Formula & Symmetry & Method & Birefringence \\
\hline
YAg$_3$S$_3$ & R-3 & ML-DFT-r2SCAN & 0.089 \\
RbBe$_2$(BO$_3$)F$_2$ (rubidium beryllium fluoroborate) & R32 & ML-DFT-HSE06 & 0.076 \\
Ce2GeTe4 & C2/m & ML-r2SCAN and r2SCAN+rVV10 & 0.402 \\
CuSi$_2$P$_3$ & Cc & ML-DFT-r2SCAN & 0.082 \\
MnZn2Ni6O12 & P-1 & ML-DFT-HSE06 & 0.297 \\
KYMo$_2$O$_8$ & Pbcn & ML-r2SCAN, of the electrons alone, at long wavelengths & 0.038 \\
InUN3 & Pna21 & ML-r2SCANh, of the electrons alone, at long wavelengths & 0.168 \\
AgBi$_2$PtO$_2$Se$_2$ & P-1 & ML-DFT-HSE06 & 0.516 \\
chalcopyrite InGaSb$_2$ & - & ML-r2SCAN, of the electrons alone, at long wavelengths & 0.019 \\
Ca2ZrWO6 & P21/c & ML-HSE06, on the structure from r2SCAN+U, of the electrons alone, at long wavelengths & 0.052 \\
Ga$_5$As$_3$Se$_3$ & Pmm2 & ML-DFT-r2SCAN & 0.040 \\
AgAu$_4$I$_3$Br$_2$ & C222$_1$ & ML-HSEsol, of the electrons alone, at long wavelengths & 0.202 \\
Li$_2$NiSiS$_4$ & Cm & ML-r2SCANh, of the electrons alone, at long wavelengths & 0.299 \\
NaMgSiO3(OH) & P21 & ML-DFT-HSE06 & 0.024 \\
LaPtIrO6 & P312 & ML-DFT-HSE06 & 0.740 \\
Hf(TeO$_3$)$_2$ & P2$_1$ & ML-r2SCAN and r2SCAN+rVV10 & 0.126 \\
KAlN6 & C2/m & ML-DFT-r2SCAN & 0.545 \\
Cu$_8$Si$_3$CS$_{12}$ & P1 & ML-DFT-HSE06 & 0.069 \\
YAl4Zn2SbTe11 & P-1 & ML-DFT-HSE06 & 0.269 \\
LaLiS$_2$ & P2$_1$/c & ML-DFT-HSE06 & 0.052 \\
Rb$_3$Sr$_2$W$_2$O$_8$(AsO$_4$) & P2$_1$/m & ML-r2SCAN0, of the electrons alone, at long wavelengths & 0.036 \\
CaTl2F8 & C2/m & ML-DFT-r2SCAN & 0.067 \\
Li$_2$Zn$_2$At$_3$BrCl$_4$ & C2 & ML-r2SCANh, of the electrons alone, at long wavelengths & 0.404 \\
beta-sodium metaaluminate & - & ML-r2SCAN, of the electrons alone, at long wavelengths & 0.012 \\
SrCu(SO$_3$)$_2$ & C2/c & ML-DFT-HSE06 & 0.200 \\
HfSnN$_2$ & R3m & ML-DFT-r2SCAN & 0.263 \\
La$_2$CdZrO$_6$ & P2$_1$/c & ML-DFT-HSE06 & 0.039 \\
MgIn$_2$F$_8$ & P3m1 & ML-DFT-HSE06 & 0.020 \\
Y3FeO6 & Cmc21 & ML-r2SCAN+U and HSE06 & 0.056 \\
BaSr$_2$Ag$_3$As$_3$ & I4$_1$/amd & ML-r2SCAN and r2SCAN+rVV10 & 0.376 \\
Ag2PdF4 & Cmce & ML-DFT-r2SCAN & 0.097 \\
HfBa$_2$S$_8$ & P3m1 & ML-DFT-r2SCAN & 0.204 \\